Machine-learning estimates, not calculations

| compound | theory | ideal work of separation [J/m²] |
|---|---|---|
| film of Fm-3m TaN (100) on Pnma NiSi (011) | ML-predicted r²SCAN+rVV10 | 2.4 |
| R-3m Y2C(0001) on P21/c Co2Al9(001) | ML-predicted r²SCAN+rVV10 | 2.6 |
| P4/nmm TaMoN(001) on Immm Nb3B4(001) | ML-predicted r²SCAN+rVV10 | 2.6 |
| film of Fm-3m ScB<sub>12</sub> (110) on Im-3m W (110) | ML-predicted r²SCAN+rVV10 | 4.8 |